Estimates, from a fitted model

Columns: ML-estimated Debye temperature [kelvin]; ML-estimated thermal conductivity κ [W/(m K)]
Li0.054Ag1.026Mn0.93As0.99 210, 1.31
SrBa2As2 180, 1.29
GdTa 200, 14.4
Si₃Ru₇ 430, 10.8
LaAg₀.₀₃₈₈Cu₀.₉₃₁₂Sb₂ 230, 17.3
Ta₀.₅₅Hf₀.₄₅ (space group Im3̄m) 160, 17.2
Ti4CuBi2 260, 2.60
Nb0.9557In0.0443 270, 26.4
Sn₄N 190, 12.9
LuCoN₂ 410, 19.1
MgCr₂As₂ 300, 8.5
B3S2 660, 50
CdTiNi₂Sb₂ 300, 3.02
Sc₄Se₃Ni 330, 8.0
Zr₀.₁₅In₀.₈₅N (space group P6₃mc) 390, 13.4
ScBNi 550, 24.0
Cu₂SiO₄ 480, 5.4
SrSi₃Ir 340, 21.3
Ti₂Al₀.₈₆Sn₀.₁₄C 660, 33.3
YbCr₄Ag 300, 5.2
TbSbPt 250, 3.00
Tm₀.₈₅Dy₀.₁₅ (space group P6₃/mmc) 190, 10.0
Sr₃Al₆Ni₈ 380, 27.9
Zr2SnTe6O18 280, 1.40